Estimates for ideal, clean interfaces

Calculations on the α-V2C(110)/tetragonal Nb5Si3(110) interface with ML-estimated r2SCAN+rVV10 yield a work of separation of 4.8 J/m². Calculations on the η′-Cu6Sn5(001)/orthorhombic InI(001) interface with ML-estimated r2SCAN+rVV10 (remark: this method failed a lab check: work of separation) yield a work of separation of 0.69 J/m². With ML-estimated r2SCAN+rVV10, we obtain for Cu(111) on an Al-terminated V2AlC(0001) substrate (remark: this method has passed no lab check, and failed one on pairs that react) a work of separation of 3.46 J/m². Calculations on the CrB-type NiB(010)/cubic LuPd(111) interface with ML-estimated r2SCAN+rVV10 yield a work of separation of 3.04 J/m². With ML-estimated r2SCAN+rVV10, we obtain for Rh(001) on a SrMoO4(112) substrate (remark: this method failed a lab check: a work of adhesion's change between two substrates) a work of separation of 1.03 J/m². Calculations on the orthorhombic Ca3GeO(121)/cubic BAs(110) interface with ML-estimated r2SCAN+rVV10 yield a work of separation of 0.99 J/m². Calculations on the α-Ti3AlC2(0001)/orthorhombic Sr2Si(100) interface with ML-estimated r2SCAN+rVV10 (remark: this method failed a lab check: work of separation) yield a work of separation of 1.84 J/m². With ML-estimated r2SCAN+rVV10, we obtain for the orthorhombic Pd3S(001)/β-PbF2(110) interface (remark: this method failed a lab check: work of separation) a work of separation of 0.95 J/m². Calculations on the MAX-phase Ti2AlN(0001)/tetragonal Nb3B2(100) interface with ML-estimated r2SCAN+rVV10 yield a work of separation of 4.88 J/m². With ML-estimated r2SCAN+rVV10, we obtain for the hexagonal Zr5Ge3(10-10)/tetragonal BaSrTi2O6(100) [perovskite (110)] interface (remark: this method failed a lab check: work of separation) a work of separation of 2.61 J/m². With ML-estimated r2SCAN+rVV10, we obtain for the cubic ZrB12(111)/hexagonal Mg(10-10) interface a work of separation of 3.95 J/m². With ML-estimated r2SCAN+rVV10, we obtain for the MAX-phase Ti2GaN(0001)/hexagonal K3Sb(0001) interface (remark: this method failed a lab check: work of separation) a work of separation of 0.84 J/m². Calculations on the WC-type ZrTe(10-11)/rhombohedral Bi(0001) interface with ML-estimated r2SCAN+rVV10 yield a work of separation of 1.09 J/m². Calculations on the δ-Ni2Si(001)/rhombohedral Sb2TeSe2(0001) interface with ML-estimated r2SCAN+rVV10 (remark: this method failed a lab check: work of separation) yield a work of separation of 1.22 J/m². Calculations on Bi(0001) on an α-silicon nitride-structured Si3N4(10−10) substrate with ML-estimated r2SCAN+rVV10 (remark: this method failed its lab check) yield a work of separation of 0.66 J/m². With ML-estimated r2SCAN+rVV10, we obtain for the cubic Tl2PtCl6(111)/trigonal MgAl2C2(0001) interface a work of separation of 1.09 J/m². With ML-estimated r2SCAN+rVV10, we obtain for the hexagonal K3Bi(0001)/trigonal SrSb2O6(11-20) interface a work of separation of 0.84 J/m². Calculations on the hexagonal CdS(10-10)/cubic AlAs(111)B interface with ML-estimated r2SCAN+rVV10 yield a work of separation of 1.44 J/m². With ML-estimated r2SCAN+rVV10, we obtain for the hexagonal Zr(0001)/L12 VIr3(111) interface a work of separation of 5.41 J/m². Calculations on the hexagonal TiB2(10-12)/cubic LaMg2(110) interface with ML-estimated r2SCAN+rVV10 yield a work of separation of 3.19 J/m². Calculations on the hexagonal NbAu2(11-20)/hexagonal Sc5Ge3(0001) interface with ML-estimated r2SCAN+rVV10 yield a work of separation of 3.03 J/m². With ML-estimated r2SCAN+rVV10, we obtain for the tetragonal CdZnTe2(001) [zincblende (100)]/cubic FeSi(100) interface a work of separation of 1.63 J/m². Calculations on the orthorhombic P2O5(100)/cubic AgBr(110) interface with ML-estimated r2SCAN+rVV10 yield a work of separation of 0.18 J/m². Calculations on the tetragonal TaAs(001)/orthorhombic ZrGe2(010) interface with ML-estimated r2SCAN+rVV10 yield a work of separation of 4.59 J/m². With ML-estimated r2SCAN+rVV10, we obtain for the hexagonal MoC(10-10)/chalcopyrite CuAlTe2(110) interface (remark: this method failed a lab check: work of separation) a work of separation of 1.47 J/m². Calculations on the orthorhombic HfGeTe4(010)/orthorhombic InGaN2(100) [wurtzite (11-20)] interface with ML-estimated r2SCAN+rVV10 yield a work of separation of 0.43 J/m². Calculations on the monoclinic HgCdO2(100)/SiC(110) (F-43m) interface with ML-estimated r2SCAN+rVV10 yield a work of separation of 2.4 J/m². With ML-estimated r2SCAN+rVV10, we obtain for I4/mmm K2UO4(001) on P-62m SrAs(10-10) a work of separation of 0.45 J/m². Calculations on the hexagonal TaSi2(10-11)/hexagonal MgTe(10-10) interface with ML-estimated r2SCAN+rVV10 (remark: this method failed a lab check: work of separation) yield a work of separation of 0.99 J/m². Calculations on Ta(110) on a NbB(111) substrate with ML-estimated r2SCAN+rVV10 (remark: this method has passed no lab check, and failed one on pairs that react) yield a work of separation of 5.05 J/m². Calculations on Cr(110) on BaWO4(001) (scheelite structure) with ML-estimated r2SCAN+rVV10 (remark: this method failed a lab check: a work of adhesion's change between two substrates) yield a work of separation of 1.4 J/m². Calculations on the bcc Nb(110)/tetragonal NbPd3(001) interface with ML-estimated r2SCAN+rVV10 yield a work of separation of 5.06 J/m².